Estimated by a model fitted to DFT

Crystal, System, Theory, Binding energy (positive if they attract) (In_Hf(-1) + K_i(+1) → In_Hf–K_i(0)) [eV]
m-hafnium dioxide, indium on the hafnium site neighboring the potassium interstitial, ML-predicted HSE06, 0.54